Neither calculated nor measured, every value below is a machine-learned model's estimate of what the named method would find. Some random noise has been added.

We report the ML-predicted HSE06 pairing energy (isolated neutral defects minus neutral pair, positive if bound) for an interstitial H atom immediately neighbouring a single Si atom replacing Ti in rutile TiO2 as about 0.66 eV.
Within ML-predicted r2SCAN, the interfacial segregation energy for the VH2/Si(001) interface with the Al-on-Si substitution (remark: an idealized interface) comes to -1.64 eV.
With the ML-predicted r2SCAN functional, the work of separation (relaxed, with the impurity staying on whichever surface gives the lower energy) for Mo(110)/LaOCl(001) (matlockite structure) with a sheet density of 9.5e14 B atoms per cm² between film and substrate (remark: not checked against measurements) works out to 0.3 J/m².
Method: ML-predicted r2SCAN+rVV10; property: separation energy per unit area (after relaxation, impurity kept on the side that minimizes the energy); structure: the NiAl(110)-on-NiSi(111) (MnP structure) interface carrying 6.2e14 atoms/cm² of C (remark: this method has passed no lab check, and failed one on pairs that react); value: 2.8 J/m2.
The relaxed adhesion energy (work per area to split the interface, minimized over which surface keeps the impurity) that ML-predicted r2SCAN+rVV10 assigns to the Ir(111)/HfO2(101) (tetragonal zirconia structure) interface with 0.43 ML of Zr (remark: this method failed a lab check: a work of adhesion's change between two substrates) is 2.0 J/m².
